According to ML-r²SCAN+D3, amorphous Ge28Sb23Se49 (remark: a learned potential made the glass) has an estimated E_g (without band tails) of 1.31 eV.
At the ML-HSE06 level, non-crystalline Al18.8Si16.5Sr3.9O52.3N8.5 (remark: a learned potential made the glass) shows an estimated band gap including tail states of 4.59 eV.
According to ML-r²SCAN, amorphous Sb71La25Al4 oxide (remark: a learned potential made the glass) has an estimated band gap including tail states of 2.86 eV.
At the ML-HSE06 level, amorphous Ga27S73 (remark: a learned potential made the glass) shows an estimated E_g (without band tails) of 2.45 eV.
At the ML-r²SCAN level, non-crystalline Si19.9Al18.4O49.9N11.7 (remark: a learned potential made the glass) shows an estimated band gap including tail states of 3.72 eV.
According to ML-r²SCAN, non-crystalline Ti19Si14.3O66.7 (remark: a learned potential made the glass) has an estimated band gap including tail states of 3.07 eV.
According to ML-HSE06, non-crystalline germanium-arsenic-tellurium (18 at.% Ge, 37 at.% As and 45 at.% Te) (remark: a learned potential made the glass) has an estimated E_g (without band tails) of 1.39 eV.
At the ML-HSE06 level, amorphous La56Si41Ti3 oxynitride with 29% N (remark: a learned potential made the glass) shows an estimated band gap including tail states of 3.98 eV.
At the ML-HSE06 level, non-crystalline antimony-tellurium (33 at.% Sb and 67 at.% Te) (remark: a learned potential made the glass) shows an estimated E_g (without band tails) of 1.14 eV.
According to ML-HSE06, amorphous Si45Mg34Sr21 oxide (remark: a learned potential made the glass) has an estimated band gap including tail states of 5.35 eV.
According to ML-r²SCAN+D3, non-crystalline silicon-arsenic-selenium-sulfur (14 at.% Si, 38 at.% As, 15 at.% Se and 33 at.% S) (remark: a learned potential made the glass) has an estimated E_g (without band tails) of 1.99 eV.
At the ML-HSE06 level, non-crystalline germanium-arsenic-sulfur (15 at.% Ge, 10 at.% As and 75 at.% S) (remark: a learned potential made the glass) shows an estimated E_g (without band tails) of 3.09 eV.
According to ML-r²SCAN, non-crystalline Ge22.8Mg15.8O61.4 (remark: a learned potential made the glass) has an estimated band gap including tail states of 3.49 eV.
At the ML-HSE06 level, amorphous Si44Ta40Y16 oxynitride with 36% N (remark: a learned potential made the glass) shows an estimated band gap including tail states of 3.53 eV.
According to ML-HSE06, non-crystalline gallium-germanium-selenium (4 at.% Ga, 28 at.% Ge and 68 at.% Se) (remark: a learned potential made the glass) has an estimated E_g (without band tails) of 2.24 eV.
At the ML-HSE06 level, non-crystalline aluminum-arsenic-selenium (8 at.% Al, 11 at.% As and 81 at.% Se) (remark: a learned potential made the glass) shows an estimated E_g (without band tails) of 2.10 eV.
At the ML-r²SCAN level, amorphous As62La38 oxynitride with 14% N (remark: a learned potential made the glass) shows an estimated band gap including tail states of 3.07 eV.
At the ML-r²SCAN+D3 level, amorphous Ge61Si39 (remark: a learned potential made the glass) shows an estimated E_g (without band tails) of 1.56 eV.
At the ML-r²SCAN level, non-crystalline Si₀.₈La₀.₁₁Mg₀.₀₉Ox (remark: a learned potential made the glass) shows an estimated band gap including tail states of 4.43 eV.
At the ML-r²SCAN level, non-crystalline Sc29.7Si10.4O48.5N11.4 (remark: a learned potential made the glass) shows an estimated band gap including tail states of 3.27 eV.
According to ML-r²SCAN, non-crystalline Si23.9Al8.5La2.8O64.8 (remark: a learned potential made the glass) has an estimated band gap including tail states of 4.39 eV.
According to ML-r²SCAN, non-crystalline Ti17Te16.3O66.7 (remark: a learned potential made the glass) has an estimated band gap including tail states of 2.41 eV.
According to ML-HSE06, non-crystalline Sc21Si15.8O63.2 (remark: a learned potential made the glass) has an estimated band gap including tail states of 5.51 eV.
According to ML-HSE06, non-crystalline silicon-arsenic-antimony-tellurium-selenium (12 at.% Si, 9 at.% As, 11 at.% Sb, 51 at.% Te and 17 at.% Se) (remark: a learned potential made the glass) has an estimated E_g (without band tails) of 1.59 eV.